Values estimated by a neural network for real and hypothetical materials (not first-principles results):

According to ML-r²SCAN shifted to the HSE06 gap + SOC, SrIn6O4(PO4)4 (P-1) has an efficiency of an ideal solar cell 0.5 μm thick by direct absorption of 0.1 %.
According to ML-r²SCAN+rVV10 shifted to the HSE06 gap, orthorhombic C₄H₄AgMg₄Br₂NbO (Cmce) has an efficiency of an ideal solar cell 0.5 μm thick by direct absorption of 5.8 %.
According to ML-r²SCAN shifted to the HSE06 gap, monoclinic PtBiF₅ (C2/c) has an efficiency of an ideal solar cell 0.5 μm thick by direct absorption of 2.2 %.
At the ML-r²SCAN+rVV10 shifted to the HSE06 gap level, monoclinic C₈H₂Cu₂I₁₂O (C2/c) shows an efficiency of an ideal solar cell 0.5 μm thick by direct absorption of 9.1 %.
At the ML-r²SCAN shifted to the HSE06 gap level, triclinic GeNb₂O₇ (P-1) shows an efficiency of an ideal solar cell 0.5 μm thick by direct absorption of 0.1 %.
At the ML-r²SCAN shifted to the HSE06 gap level, Na5Ho3IrF18 (P21/c) shows an efficiency of an ideal solar cell 0.5 μm thick by direct absorption of 1.5 %.
According to ML-r²SCAN+rVV10 shifted to the HSE06 gap, PdTe6Br2 (P-1) has an efficiency of an ideal solar cell 0.5 μm thick by direct absorption of 23.4 %.
At the ML-r²SCAN shifted to the HSE06 gap level, tetragonal SnAgSrCN₅O₄ (P4₁) shows an efficiency of an ideal solar cell 0.5 μm thick by direct absorption of 0.4 %.
At the ML-r²SCAN+rVV10 shifted to the HSE06 gap level, monoclinic Nb₃K₂F₉ (C2/m) shows an efficiency of an ideal solar cell 0.5 μm thick by direct absorption of 9.4 %.
At the ML-r²SCAN+rVV10 shifted to the HSE06 gap level, rhombohedral TaCs₃S₈ (R3) shows an efficiency of an ideal solar cell 0.5 μm thick by direct absorption of 5.5 %.
According to ML-r²SCAN+rVV10 shifted to the HSE06 gap, monoclinic SnZnBa₂Se₄ (P2/m) has an efficiency of an ideal solar cell 0.5 μm thick by direct absorption of 15.1 %.
At the ML-r²SCAN shifted to the HSE06 gap level, rhombohedral PbSbP₃O₁₂ (R3c) shows an efficiency of an ideal solar cell 0.5 μm thick by direct absorption of 1.0 %.
At the ML-r²SCAN+rVV10 shifted to the HSE06 gap level, monoclinic C₄H₄Cl₆Ga₂N₂ (P2₁/c) shows an efficiency of an ideal solar cell 0.5 μm thick by direct absorption of 0.1 %.
At the ML-r²SCAN+rVV10 shifted to the HSE06 gap level, monoclinic Ga₅As₅H₅IBr₄ (Cm) shows an efficiency of an ideal solar cell 0.5 μm thick by direct absorption of 17.2 %.
At the ML-r²SCAN shifted to the HSE06 gap level, K3AlS3 (P21/c) shows an efficiency of an ideal solar cell 0.5 μm thick by direct absorption of 0.0 %.
At the ML-r²SCAN shifted to the HSE06 gap level, triclinic HfGeO₄ (P-1) shows an efficiency of an ideal solar cell 0.5 μm thick by direct absorption of 0.0 %.
At the ML-r²SCAN+rVV10 shifted to the HSE06 gap level, monoclinic NbBaFrS₄ (P2₁/m) shows an efficiency of an ideal solar cell 0.5 μm thick by direct absorption of 1.5 %.
According to ML-r²SCAN+rVV10 shifted to the HSE06 gap, monoclinic Ga₄Ce₂Rb₂Se₁₁ (P2₁) has an efficiency of an ideal solar cell 0.5 μm thick by direct absorption of 20.3 %.
At the ML-r²SCAN shifted to the HSE06 gap level, Y3(BO3)S3 (P-1) shows an efficiency of an ideal solar cell 0.5 μm thick by direct absorption of 2.6 %.
At the ML-r²SCAN+U shifted to the HSE06 gap level, orthorhombic Ru₂V₆Ti₃ZrO₂₇ (Pcca) shows an efficiency of an ideal solar cell 0.5 μm thick by direct absorption of 16.0 %.
According to ML-r²SCAN+rVV10 shifted to the HSE06 gap, monoclinic H₃₂C₃₆SeSBr₄ (Pm) has an efficiency of an ideal solar cell 0.5 μm thick by direct absorption of 4.7 %.
At the ML-r²SCAN shifted to the HSE06 gap level, monoclinic Ta₃TbS₉ (P2₁/m) shows an efficiency of an ideal solar cell 0.5 μm thick by direct absorption of 23.9 %.
At the ML-r²SCAN+U shifted to the HSE06 gap level, monoclinic W₂MgO₆ (Cc) shows an efficiency of an ideal solar cell 0.5 μm thick by direct absorption of 20.9 %.
According to ML-r²SCAN+U+rVV10 shifted to the HSE06 gap, tetragonal HfTl₂Br₄Cl₂ (I4/mmm) has an efficiency of an ideal solar cell 0.5 μm thick by direct absorption of 0.0 %.